Values estimated by a neural network (not simulated directly).

Crystal; Functional; Remark; Conduction band discontinuity ΔEc (positive if higher in the second layer) [eV]
β-Al0.5In0.25Ga1.25O3/β-AlIn0.5Ga0.5O3 on β-Al0.5Ga1.5O3(010); an ML model of a dielectric-dependent hybrid with spin–orbit coupling; this method failed a lab check; -0.23
interface of strontium hafnate with K0.5Ag0.5SbO3 grown on KTaO3(001); an ML model of a dielectric-dependent hybrid with spin–orbit coupling; this method failed a lab check; -4.04
interface of potassium tantalate with lanthanum aluminate grown on NdGaO3(001); an ML model of a dielectric-dependent hybrid with spin–orbit coupling; this method failed a lab check; 1.87
interface of β-(Al0.625Ga0.375)2O3 with β-Al1.25In0.25Ga0.5O3 grown on β-Al0.25Ga1.75O3(−201); an ML model of a dielectric-dependent hybrid with spin–orbit coupling; this method failed a lab check; -0.27